# Values estimated by a neural network for materials that may not exist

compound	symmetry	functional	ratio of absorption cross-section to particle volume for a small sphere suspended in water at wavelengths of 400 to 700 nm [μm²/μm³]
La3Cu2Zn4	C2/m	ML-r2SCAN	29.3
orthorhombic OsV3	Immm	ML-r2SCAN	8.62
hexagonal Ru3PdSc3Ge2	P-62m	ML-r2SCAN	11.2
trigonal Ti2CrO6	P-31m	ML-r2SCAN	6.55
rhombohedral RhBi3Pd2	R-3m	ML-r2SCAN	16.8
tetragonal Au5CuNi4	P4/mmm	ML-r2SCAN	19.4
rhombohedral Rh3CoSc2	R-3m	ML-r2SCAN	12.1
monoclinic Bi2Mg	C2/m	ML-r2SCAN+rVV10	13.2
monoclinic W2ScLaC3	Cm	ML-r2SCAN	16.2
monoclinic Ac6GeN2Se3	C2/m	ML-r2SCAN	11.9
Ta4Nb4Al3V12Ga9	P4/m	ML-r2SCAN	11.4
cubic Pd4LaSi12	Im-3	ML-r2SCAN	12.4
cubic V2TiSc	Fm-3m	ML-r2SCAN	12.2
tetragonal Au5AsSn	P4/mmm	ML-r2SCAN	15.2
cubic Si6Ag2Bi3Au6	I-43m	ML-r2SCAN	11.6
tetragonal YPd5Sb	P4/mmm	ML-r2SCAN	15.3
tetragonal ordered YMg0.8Zn0.2	P4/mmm	ML-r2SCAN	19.8
orthorhombic ZnNi3Y4	Pmm2	ML-r2SCAN	20.2
tetragonal Mg2SrSi2	I4/mmm	ML-r2SCAN	10.9
Ca2Rh2Al	Immm	ML-r2SCAN	19.8
Pd5Ir4Ag	P4/mmm	ML-r2SCAN	10.3
orthorhombic Zn2WRh	Pmmn	ML-r2SCAN	10.2
cubic Ni2Mg3	P4_132	ML-r2SCAN	15.7
Y2Ag6Rh	P-3m1	ML-r2SCAN	23.4
rhombohedral W2Rh2Ir2In3Ti3	R3m	ML-r2SCAN	7.68
hexagonal Pd6Ba2P3	P-62m	ML-r2SCAN	17.0
Mg5PtNi6	Immm	ML-r2SCAN	21.9
hexagonal CuTm10Si3Ge3S	P6_3/mmc	ML-r2SCAN	16.0
tetragonal ZrNb10Si2RuW10	P4/mmm	ML-r2SCAN	11.4
tetragonal GaMn4V3	P4/mmm	ML-r2SCAN	10.7
cubic AlGaAu	F-43m	ML-r2SCAN	16.5
rhombohedral SnInPt3	R-3m	ML-r2SCAN	18.0